Estimates, from a fitted model

# ML-estimated atomic volume [Å³ per atom]; ML-estimated melting temperature T_m [kelvin]; ML-estimated θ_D [kelvin]; ML-estimated volume modulus [GPa]; ML-estimated H_V [HV]
CsCoF3C6N6 (P312), 17.72, 525, 224, 16.3, 200
Ag3VS4, 23.5, 1043, 178, 30.9, 135
Sr2CeTa2N6, 14.79, 2015, 388, 135, 1114
LaAs2Ge2, 23.2, 1333, 290, 68, 469
K2CaP2H16S6O8, 13.23, 542, 293, 17.8, 84
potassium germanium bromide, 33.4, 538, 141, 11.8, 60
Sc3Pd, 21.4, 1453, 262, 80, 301
Pr2Cd3Ag9As7, 20.6, 1184, 203, 74, 206
Tl2CoSnTe4, 30.1, 928, 140, 23.8, 106
GdCd3 (Cmcm), 23.5, 1159, 195, 58, 173
Cs2KScF6, 19.37, 1213, 262, 34.1, 153
Mn4Te6H2W2O23, 13.71, 1050, 286, 51, 359
Ca2BaMoO6, 14.15, 2117, 410, 108, 607
Eu3Zn22, 17.09, 1067, 314, 72, 388
Cl3C2Se2N2, 21.2, 329, 171, 10.8, 96
KAl3As4H2O16, 11.48, 1194, 503, 71, 686